Estimates, from a fitted model

# ML-estimated band gap E_g [eV]; ML-estimated bulk modulus [GPa]; ML-estimated enthalpy of formation ΔH_f [eV/atom]; ML-estimated thermal conductivity [W/(m K)]
Rb4CrSbCl12: 2.2 14 -1.66 0.58
W0.9Nb0.1O3: 2.8 80 -2.22 4.77
Cd2Ga6Fe3S14: 2.2 51 -0.81 2.23
CsICl1.94Br0.06: 2.7 9 -1.32 0.409
ZnGa4Se7: 2.5 47 -0.80 2.62
GaAs0.96Sb0.04: 1.3 72 -0.40 19.9
Cs2Cd0.95Zn0.05SnTe4: 1.4 14 -0.77 0.463
Sb1.99Ni0.01S3: 1.7 27 -0.28 1.21
KBiSe6: 1.2 19 -0.40 0.56
Ga0.8Au0.2N: 1.8 190 -0.35 12.8
Na2HgOI2: 3.0 20 -1.13 0.55
WSe0.4O1.6: 1.2 140 -1.73 15.6
CsGeSbS5: 2.4 18 -0.66 0.84
NaH2(IO3)3: 4.2 30 -0.70 0.91
Ca4LiAl5S12: 4.1 44 -1.78 1.57
Pr3Ge2IS8: 2.5 47 -1.52 0.86
Pb0.8Sr3.2SbAsO: 0.8 46 -1.54 0.93
Hf0.94Zr0.06Hg3Se2Cl6: 2.9 21 -1.11 0.389
Rb2Sn3O7: 3.4 100 -1.98 4.07
HoNaTe2: 2.2 32 -1.49 1.73
CsGd2TlS4: 2.7 43 -1.88 0.90
RbBiGeSe4: 1.4 18 -0.61 0.51
Sn0.3Ge0.7V4S8: 0.35 79 -0.99 2.09
Sm(SbS2)2: 1.3 42 -0.98 0.88
Ba6Se5S (C2/m, monoclinic): 3.3 42 -2.34 2.91
CsSb0.06Nb0.94WO6: 3.4 80 -2.50 1.45
Ge0.25Sn0.75Ga2S4: 2.5 34 -0.75 1.18
Cs2Sn(PS3)2 (P2_1/c, monoclinic): 2.8 15 -0.82 0.66
K2PtI5.1F0.9: 1.3 16 -1.03 0.57
Be0.63Tl2Cd0.37SnS4: 2.1 28 -0.57 0.53
Ge0.98Cu0.02S2: 2.9 22 -0.44 4.20
ZnGeSe3: 2.1 37 -0.55 1.74